compound	symmetry	system	theory	remark	result
BaCuBSe$_{3}$	C2/m	at a temperature of 300 K	ML-r2SCAN+rVV10	-	isotopically pure lattice thermal conductivity 0.83 W/(m K)
Be$_{5}$CN$_{2}$	I-4m2	V$_{C}^{0}$ center, C-rich regime	ML-r2SCAN	-	defect formation enthalpy ΔH$_{f}$ 3.36 eV
NaMg4Ta3O12	I-42d	-	ML-r2SCAN+U	-	bulk modulus K 156 GPa
CrHf6Te8	R-3	neutral Cr vacancy, Cr-rich	ML-r2SCAN	-	defect formation enthalpy ΔH$_{f}$ -0.30 eV
In0.125Ga0.875As/Al0.4375Ga0.5625As on InP(110)	-	-	ML-HSE06 + SOC	this method failed a lab check	conduction-band edge of the second layer above that of the first layer 0.48 eV
LaAuGe	P6$_{3}$mc	-	ML-r2SCAN	-	electron-phonon resistivity at 300 K 99 μΩ·cm
Nb$_{3}$MoN$_{6}$	I4mm	-	ML-PBEsol	-	shear modulus 167 GPa
InP(110)–Au$_{2}$Ga interface	-	-	ML-r2SCAN	-	γ$_{int}$ 0.39 J/m^2
rubidium metatitanate	P-1	-	ML-r2SCAN+U	-	shear modulus 15.6 GPa
Mo$_{6}$AgSe$_{6}$ homobilayer	-	-	ML-r2SCAN+rVV10	this method failed a lab check	separation energy per unit area 0.360 J/m^2
NaGeTaO$_{5}$	C2/c	Ge–Ta antisite pair, charge: 0	ML-r2SCAN	-	energy cost of swapping two nearby atoms 1.38 eV
Zr$_{2}$Sc$_{3}$P$_{6}$Pd$_{7}$	P4mm	-	ML-r2SCAN	-	bulk modulus K 148 GPa
BaIrAgAl$_{2}$	P4/mmm	-	ML-r2SCAN	-	plasma energy ħω_p 2.63 eV
Sr$_{2}$Mn$_{4}$AgGa$_{3}$	R-3m	-	ML-r2SCAN	-	plasma energy ħω_p 2.31 eV
a-Ta$_{0.52}$Si$_{0.48}$O$_{1.25}$N$_{0.673}$	-	-	ML-r2SCAN	a learned potential made the glass	low-frequency dielectric constant 12.7
amorphous 43.9In$_{2}$O$_{3}$-25.9ZnO-17.3SnO$_{2}$-12.9SiO$_{2}$ (mol%)	-	-	ML-r2SCAN+rVV10	a learned potential made the glass	per-atom formation energy -1.87 eV atom⁻¹
a-Si$_{0.5}$In$_{0.5}$O$_{1.27}$N$_{0.32}$/4H-SiC stack	-	-	ML-r2SCAN with hybrid band edges	a learned potential made the glass; this method failed a lab check	CBO (insulator relative to the semiconductor) -0.92 eV
ThP(100) [Fm-3m] contact to InGaO$_{3}$(0001) [P6$_{3}$/mmc]	-	-	ML-r2SCAN+rVV10 with HSE06 band edges	this method failed a lab check	Schottky barrier Φ$_{n}$ -0.44 eV
GaAs/AlAs0.125P0.875 on Ge(110)	-	-	ML-HSE06 + SOC	this method failed a lab check	valence-band edge of the first layer above that of the second layer 0.89 eV
CuZn(110)/1L SnS contact	-	-	ML-r2SCAN+rVV10	-	unrelaxed work of separation W$_{sep}$ 0.82 J/m^2
NbV$_{6}$Ru$_{5}$	Cmmm	-	ML-r2SCAN+rVV10	-	predicted band gap 0.00 eV
Ru(0001)–Zr-ended CaZrO$_{3}$(010) interface	-	-	ML-r2SCAN+rVV10 with HSE06 band edges	-	Schottky barrier Φ$_{n}$ 2.37 eV
Ta(110)–LaInO$_{3}$(001) interface	-	-	ML-r2SCAN+rVV10	this method failed a lab check	interface separation energy 3.34 J/m^2
film of Lu$_{3}$Fe on a-HfO$_{2}$, with 7 O/nm² at the interface	-	-	ML-r2SCAN	a learned potential made the glass; this method failed a lab check	WF_eff 3.32 eV